## RaPtTeO6 [P312]
ML-r2SCAN meta-GGA results
low-frequency dielectric constant: 9

## Cs3Rb4Mn3Nb6F27 [Cm]
ML-r2SCAN meta-GGA results
low-frequency dielectric constant: 8

## orthorhombic GaBe3AgO5 [Fddd]
ML-r2SCAN meta-GGA results
low-frequency dielectric constant: 9

## tetragonal AlMg2NaTe4 [I-42m]
ML-r2SCAN and r2SCAN+rVV10 results
low-frequency dielectric constant: 7

## monoclinic Be2PN3 [Cc]
ML-r2SCAN meta-GGA results
low-frequency dielectric constant: 8

## monoclinic cesium hexachlorotitanate(III) [P2_1/c]
ML-r2SCAN+U and HSE06 results
low-frequency dielectric constant: 7

## Zn2SnSiAs4 [I-42m]
ML-r2SCAN meta-GGA results
low-frequency dielectric constant: 15

## orthorhombic AlBa2F7 [Pnma]
ML-r2SCAN meta-GGA results
low-frequency dielectric constant: 9

## orthorhombic Sn2MgSrO6 [Pmn2_1]
ML-r2SCAN meta-GGA results
low-frequency dielectric constant: 14

## LiGaSn2Se6 [Cc]
ML-HSEsol results
low-frequency dielectric constant: 9

## Sr5Si3O13 [Cmm2]
ML-r2SCAN and HSE06 results
low-frequency dielectric constant: 10

## monoclinic Sr2CaFe2O6 [P2_1/c]
ML-r2SCAN and HSE06 results
low-frequency dielectric constant: 15